Rough figures, taken from calculations and perturbed at random

When substitutional B on the Si sublattice next to a Si vacancy in 4H-SiC is calculated with approximate HSE06 (remark: B_Si–v_Si(-4) may not be converged; B_Si–v_Si can rearrange into a lower defect; v_Si(-4) may not be converged; v_Si can rearrange into a lower defect), the binding energy (Fermi level at the conduction band's bottom) is -0.86 eV.

We ran approximate HSE06 on the F_O-V_O pair in α-quartz SiO2 and found that its reaction energy gain for F_O(-1) + v_O(0) → F_O–v_O(-1) is 0.26 eV.

When a complex of carbon at an oxygen site and substitutional yttrium on the hafnium sublattice in monoclinic HfO2 (P21/c) is calculated with approximate HSE06, the -2/-3 level relative to the VBM is 3.75 eV.

We ran approximate HSE06 on P on Si's site next to Zn on Si's site in diamond cubic Si (Fd-3m) (remark: at or just beyond a band edge in HSE06) and found that its ε(+1/0) referenced to the valence band edge is -0.17 eV.

We ran approximate HSE06 on a complex of the La_Al substitutional defect and a vacancy left by a missing O atom at nearest-neighbour separation in α-Al2O3 and found that its binding energy associated with La_Al(0) + v_O(0) → La_Al–v_O(0) is 1.5 eV.

When C on N's site next to interstitial F in wurtzite GaN (P63mc) is calculated with approximate HSE06 (remark: C_N–F_i can rearrange into a lower defect; F_i can rearrange into a lower defect), the pair binding energy (C_N(0) + F_i(0) → C_N–F_i(0)) is 2.3 eV.